ML estimates for real and hypothetical materials (not first-principles results)

ML-r2SCAN predicts that Ti4C2AsTe [P-6m2] has an optical reflectivity R at 550 nm of 44.6 %.
ML-r2SCAN gives Y2MgCo6Sb6 [P-1] an optical reflectivity R at 550 nm of 44.3 %.
ML-r2SCAN gives tetragonal Hf2Si2Ge2PdPt2 [#129] an optical reflectivity R at 550 nm of 50.7 %.
ML-r2SCAN predicts that W3Al [Pm-3n] has an optical reflectivity R at 550 nm of 55.7 %.